Within ML-r2SCAN meta-GGA, IrY on amorphous ZrO2 (remark: a learned potential made the glass) is found to have an unrelaxed interfacial separation energy per unit area of 3.56 J/m^2.
the a-HfO2–crystalline MnTlC2 interface, with 2 O/nm² at the interface was studied in ML-r2SCAN meta-GGA (remark: a learned potential made the glass), where its unrelaxed interfacial separation energy per unit area equals 1.94 J/m^2.
Within ML-r2SCAN meta-GGA, the a-SiO2–Hf3Cu interface (remark: a learned potential made the glass) is found to have an unrelaxed interfacial separation energy per unit area of 2.85 J/m^2.
Within ML-r2SCAN meta-GGA, the a-HfSiO4–Fe3Ti interface (remark: a learned potential made the glass) is found to have an unrelaxed interfacial separation energy per unit area of 2.19 J/m^2.